Machine-learning estimates, not calculations

When substitutional lithium on the hafnium sublattice next to nitrogen substituting for oxygen in HfO2 (space group Pca21) is calculated with surrogate HSE06 (remark: shallow levels aren't counted), the -3/-4 transition level relative to the CBM (downward) is 3.19 eV.
We ran ML-predicted HSE06 on Si at a Ga site beside substitutional C on the P sublattice in 3C-GaP and found that its fixed-charge binding energy for C_P(-1) + Si_Ga(+1) → C_P–Si_Ga(0) is 0.61 eV.
When the Ge_Al-Fe_i complex in α-Al2O3 is calculated with estimated HSE06, the energy released by the reaction Ge_Al(+1) + Fe_i(+3) → Ge_Al–Fe_i(+4) is -1.42 eV.
When Nb in place of one Si atom paired with a Cl interstitial in silicon is calculated with ML-predicted HSE06, the energy gain upon Nb_Si(+1) + Cl_i(+1) → Nb_Si–Cl_i(+2) is 0.17 eV.
We ran estimated HSE06 on the Zn_Ce-Ni_i pair in ceria (CeO2) (space group Fm-3m) and found that its charge-conserving binding energy for Zn_Ce(-2) + Ni_i(+2) → Zn_Ce–Ni_i(0) is 1.73 eV.
We ran surrogate HSE06 on O at a site normally held by C immediately neighbouring Ge on the Si sublattice in zinc-blende SiC and found that its binding energy (attraction positive) for Ge_Si(0) + O_C(+1) → Ge_Si–O_C(+1) is 0.26 eV.
When O substituting for As and the P_As substitutional defect side by side in cubic BAs (space group F-43m) is calculated with estimated HSE06 (remark: shallow levels aren't counted), the +1/0 level, VBM-referenced is 0.61 eV.
We ran ML-HSE06 on the first-neighbour pair formed by substitutional Br on the O site and the Zn vacancy in B4 ZnO (remark: shallow levels aren't counted) and found that its ε(+2/+1) referenced to the valence band edge is 0.06 eV.